ML estimates for real and hypothetical materials:

[ML-r2SCAN meta-GGA] Mg6Zn5Ag6Au in P-3m1: estimated E_gap = 0.00 eV